Predictions of a model fitted to DFT for known or invented materials:

ML-r²SCAN gives Cu<sub>2</sub>ZrTe<sub>2</sub>Se (space group C2/m, monoclinic) (remark: without LO-TO splitting) a top zone-centre optical mode of 240 1/cm.

ML-HSE06 predicts that LuAl<sub>7</sub>Te<sub>16</sub>O<sub>44</sub> (space group P1, triclinic) (remark: without LO-TO splitting) has a top zone-centre optical mode of 889 1/cm.

ML-r²SCAN gives Rb<sub>2</sub>Ca<sub>2</sub>O<sub>3</sub> (space group R-3m, rhombohedral) (remark: without LO-TO splitting) a top zone-centre optical mode of 501 1/cm.

ML-r²SCANh predicts that Na<sub>3</sub>Ta<sub>3</sub>OSe<sub>2</sub>Br<sub>12</sub> (space group Cc, monoclinic) (remark: without LO-TO splitting) has a top zone-centre optical mode of 657 1/cm.

ML-r²SCANh gives Ba<sub>2</sub>CaCuSb<sub>2</sub>F<sub>14</sub> (space group C2/c, monoclinic) (remark: without LO-TO splitting) a top zone-centre optical mode of 556 1/cm.

ML-r²SCAN gives KNbO2F2 (space group Pc) (remark: without LO-TO splitting) a top zone-centre optical mode of 896 1/cm.

ML-r²SCAN gives Cs<sub>2</sub>NaC<sub>6</sub>N<sub>9</sub> (space group P2<sub>1</sub>/m, monoclinic) (remark: without LO-TO splitting) a top zone-centre optical mode of 2353 1/cm.

ML-r²SCAN predicts that KNaMg<sub>2</sub>Al<sub>6</sub>H<sub>24</sub> (space group P2/c, monoclinic) (remark: without LO-TO splitting) has a top zone-centre optical mode of 1959 1/cm.

ML-r²SCAN gives Al4V2O11 (space group P-1) (remark: without LO-TO splitting) a top zone-centre optical mode of 1052 1/cm.

ML-r²SCAN gives Ta4Ru5Zn (space group P4/mmm) (remark: without LO-TO splitting) a top zone-centre optical mode of 247 1/cm.

ML-r²SCAN gives TlPbZrNbO<sub>6</sub> (space group P-3m1, trigonal) (remark: without LO-TO splitting) a top zone-centre optical mode of 829 1/cm.

ML-r²SCAN gives LiNO2F2 (space group P21/c) (remark: without LO-TO splitting) a top zone-centre optical mode of 1695 1/cm.

ML-r²SCAN+rVV10 gives In<sub>2</sub>GePtF<sub>10</sub> (space group P-1, triclinic) (remark: without LO-TO splitting) a top zone-centre optical mode of 680 1/cm.

ML-r²SCAN+U gives V3B7O13I (space group F-43c) (remark: without LO-TO splitting) a top zone-centre optical mode of 1232 1/cm.

ML-r²SCAN predicts that Ba<sub>2</sub>Mg<sub>2</sub>AsPBr<sub>2</sub> (space group R-3c, rhombohedral) (remark: without LO-TO splitting) has a top zone-centre optical mode of 330 1/cm.

ML-r²SCAN gives SrRh<sub>2</sub>S<sub>4</sub> (space group Cccm, orthorhombic) (remark: without LO-TO splitting) a top zone-centre optical mode of 392 1/cm.